Surrogate-model predictions

## orthorhombic Cs2Se3(010) on top of cubic Cu3NbSe4(100)
estimated r2SCAN+rVV10 results
interfacial work of separation: 0.72 J m⁻²

## orthorhombic CoB(210) on top of cubic HoN(100)
estimated r2SCAN+rVV10 results
remark: this method failed a lab check: work of separation
interfacial work of separation: 2.07 J m⁻²

## I4/mcm Nb5Ge3(110) on R-3 BaSnF6(10-10)
estimated r2SCAN+rVV10 results
remark: this method failed a lab check: work of separation
interfacial work of separation: 1.38 J m⁻²

## cubic Li2Te(111) on top of trigonal La2O3(0001)
estimated r2SCAN+rVV10 results
interfacial work of separation: 0.71 J m⁻²

## cubic SrS(100) on top of cubic Tl2PtCl6(100)
estimated r2SCAN+rVV10 results
interfacial work of separation: 0.32 J m⁻²

## Cmcm TlI(111) on R-3 TiNb3O6(10-11)
estimated r2SCAN+rVV10 results
interfacial work of separation: 0.59 J m⁻²

## Fm-3m Cu(100) on I-42d SiO2(001)
estimated r2SCAN+rVV10 results
remark: this method failed a lab check: work of separation
interfacial work of separation: 1.62 J m⁻²

## P63/mmc Mg(10-10) on P63/mmc Mo2GaC(0001)
estimated r2SCAN+rVV10 results
interfacial work of separation: 3.5 J m⁻²

## C2/m Ni3Sn4(001) on P4/nmm PaAs2(001)
estimated r2SCAN+rVV10 results
interfacial work of separation: 1.46 J m⁻²

## tetragonal TiAl3(112) on top of cubic ZrO2(110)
estimated r2SCAN+rVV10 results
remark: this method failed a lab check: work of separation
interfacial work of separation: 1.54 J m⁻²

## orthorhombic W2C(111) on top of cubic RhSi(110)
estimated r2SCAN+rVV10 results
interfacial work of separation: 3.83 J m⁻²

## cubic Ba2MgWO6(100) on top of cubic ScF3(100)
estimated r2SCAN+rVV10 results
interfacial work of separation: 1.92 J m⁻²

## cubic Co2MnSi(111) on top of cubic HfO2(111)
estimated r2SCAN+rVV10 results
remark: this method failed a lab check: work of separation
interfacial work of separation: 1.4 J m⁻²

## orthorhombic YSi(001) on top of tetragonal InGaP2(100) [zincblende (110)]
estimated r2SCAN+rVV10 results
remark: this method failed a lab check: work of separation
interfacial work of separation: 1.32 J m⁻²

## P6/mmm YCu5(10-10) on I-42d SiO2(001)
estimated r2SCAN+rVV10 results
remark: this method failed a lab check: work of separation
interfacial work of separation: 2.71 J m⁻²

## cubic LaZn(100) on top of cubic NbRh3(100)
estimated r2SCAN+rVV10 results
interfacial work of separation: 4.38 J m⁻²

## tetragonal OsAl2(101) on top of trigonal SnS2(0001)
estimated r2SCAN+rVV10 results
interfacial work of separation: 1.84 J m⁻²

## cubic YSb(100) on top of cubic ZrN(100)
estimated r2SCAN+rVV10 results
interfacial work of separation: 1.09 J m⁻²

## Be(0001) on LaScO3(010) (orthorhombic perovskite structure)
estimated r2SCAN+rVV10 results
remark: this method failed a lab check: a work of adhesion's change between two substrates
interfacial work of separation: 0.94 J m⁻²

## cubic SrCl2(110) on top of orthorhombic Ba2ZnSb2(010)
estimated r2SCAN+rVV10 results
interfacial work of separation: 0.41 J m⁻²

## tetragonal NbGa3(101) on top of hexagonal LaZn5(0001)
estimated r2SCAN+rVV10 results
interfacial work of separation: 2.85 J m⁻²

## Pm-3m ZrRu(110) on F-43m LiZnP(110)
estimated r2SCAN+rVV10 results
remark: this method failed a lab check: work of separation
interfacial work of separation: 2.58 J m⁻²

## Pm-3m MgPd(110) on Pm-3m PdCu3(111)
estimated r2SCAN+rVV10 results
interfacial work of separation: 3.01 J m⁻²

## tetragonal Fe2B(001) on top of cubic LiGa(111)
estimated r2SCAN+rVV10 results
interfacial work of separation: 2.21 J m⁻²

## tetragonal TaTe4(100) on top of cubic LaMg(111)
estimated r2SCAN+rVV10 results
interfacial work of separation: 3.03 J m⁻²

## monoclinic Bi2In4S9(100) on top of cubic SrTiO3(100)
estimated r2SCAN+rVV10 results
interfacial work of separation: 0.52 J m⁻²

## Immm Li2PdO2(011) on P42/mnm MnF2(101)
estimated r2SCAN+rVV10 results
interfacial work of separation: 0.87 J m⁻²

## hexagonal Ru(0001) on top of cubic ThRh3(111)
estimated r2SCAN+rVV10 results
interfacial work of separation: 4.31 J m⁻²

## cubic CsPbF3(110) on top of orthorhombic BaB2Se6(001)
estimated r2SCAN+rVV10 results
interfacial work of separation: 0.3 J m⁻²

## rhombohedral NiS(02-21) on top of cubic Au(110)
estimated r2SCAN+rVV10 results
interfacial work of separation: 1.43 J m⁻²

## hexagonal ScB2(10-11) on top of cubic AlSb(110)
estimated r2SCAN+rVV10 results
remark: this method failed a lab check: work of separation
interfacial work of separation: 1.67 J m⁻²

## cubic TiRe(100) on top of orthorhombic NbB(001)
estimated r2SCAN+rVV10 results
interfacial work of separation: 6.08 J m⁻²